LuCdAsSe (P3m1), (0001) surface, from the bulk band edges by ML-HSE -> IP 5.3 eV
Na$_{3}$WF$_{7}$ (Cm, monoclinic), (010)-oriented surface, from the bulk band edges by ML-HSE -> IP 5.5 eV
Ca$_{3}$SbN (P6$_{3}$/mmc, hexagonal), (10$\bar{1}$1)-oriented surface, from the bulk band edges by ML-r2SCAN+rVV10 -> IP 2.6 eV
Gd$_{4}$Hf$_{3}$O$_{12}$ (P$\bar{1}$, triclinic), (001)-oriented surface, from the bulk band edges by ML-HSE -> IP 7.5 eV
In$_{2}$Ti$_{2}$O$_{7}$ (Fd$\bar{3}$m, cubic), (111)-oriented surface, from the bulk band edges by ML-HSE -> IP 7.7 eV
GaSi$_{2}$Ag$_{5}$WO$_{11}$ (P2$_{1}$/c, monoclinic), (100)-oriented surface, from the bulk band edges by ML-HSE -> IP 6.9 eV
InAl2Sb3 (P-4m2), (001) surface, from the bulk band edges by ML-HSE -> IP 4.7 eV
NiMnGd$_{2}$O$_{6}$ double perovskite, (001)-oriented surface, from the bulk band edges by ML-HSE -> IP 5.7 eV
PtAs$_{2}$ (Pa$\bar{3}$, cubic), (210)-oriented surface, from the bulk band edges by ML-HSE -> IP 5.3 eV
Rb$_{4}$TlF$_{5}$ (I4, tetragonal), (001)-oriented surface, from the bulk band edges by ML-r²SCAN -> IP 5.2 eV
MgAs$_{2}$O$_{4}$ (P2/m, monoclinic), (201)-oriented surface, from the bulk band edges by ML-r2SCAN+U -> IP 6.2 eV
Y$_{2}$CaTe$_{4}$ (Fd$\bar{3}$m, cubic), (331)-oriented surface, from the bulk band edges by ML-r2SCAN+rVV10 -> IP 5.5 eV
KTlO (C2/m, monoclinic), (31$\bar{1}$)-oriented surface, from the bulk band edges by ML-r²SCAN -> IP 3.4 eV
La$_{2}$IrO$_{5}$ (I4/m, tetragonal), (110)-oriented surface, from the bulk band edges by ML-r²SCAN -> IP 3.9 eV
CsYGeS$_{3}$ (P2$_{1}$/m, monoclinic), (11$\bar{1}$)-oriented surface, from the bulk band edges by ML-r²SCAN -> IP 4.2 eV
RbSbSe$_{2}$ (P2$_{1}$/c, monoclinic), (012)-oriented surface, from the bulk band edges by ML-HSE -> IP 4.8 eV
Ca$_{4}$Zn$_{2}$Sb$_{2}$Te$_{3}$ (P$\bar{3}$m1, trigonal), (10$\bar{1}$3)-oriented surface, from the bulk band edges by ML-r2SCAN+rVV10 -> IP 3.8 eV
RbKSiO$_{3}$ (C2/m, monoclinic), (101)-oriented surface, from the bulk band edges by ML-HSE -> IP 5.2 eV
ZnCoGaO$_{4}$ (Cmcm, orthorhombic), (010)-oriented surface, from the bulk band edges by ML-HSE -> IP 8.7 eV
Be3SiO4 (C222), (010) surface, from the bulk band edges by ML-HSE -> IP 5.5 eV
Mg$_{3}$TeO$_{6}$ (Pna2$_{1}$, orthorhombic), (120)-oriented surface, from the bulk band edges by ML-r2SCAN+U -> IP 7.2 eV
CaI$_{2}$ (P$\bar{3}$m1, trigonal), (0001)-oriented surface, from the bulk band edges by ML-HSE -> IP 7.1 eV
α-BaAlF$_{5}$, (010)-oriented surface, from the bulk band edges by ML-r²SCAN -> IP 9.1 eV
BiScWO$_{6}$ (P$\bar{3}$1c, trigonal), (0001)-oriented surface, from the bulk band edges by ML-HSE -> IP 5.3 eV